Machine-learning estimates, not calculations

{"compound": "bixbyite yttria", "space_group": "Ia-3", "system": "Na(i) migration, 1+ charge state", "method": "estimated HSE06", "migration barrier [eV]": 1.32}
{"compound": "wurtzite beryllium oxide", "space_group": "P6_3mc", "system": "W(i) migration, 2+ charge state", "method": "ML-predicted HSE06", "migration barrier [eV]": 2.22}
{"compound": "rutile germania", "space_group": "P4_2/mnm", "system": "Mn(i) migration, 4+ charge state", "method": "ML-predicted r²SCAN", "migration barrier [eV]": 1.51}
{"compound": "monoclinic hafnia", "space_group": "P2_1/c", "system": "Si(i) migration, neutral charge state", "method": "ML-predicted HSE06", "migration barrier [eV]": 2.24}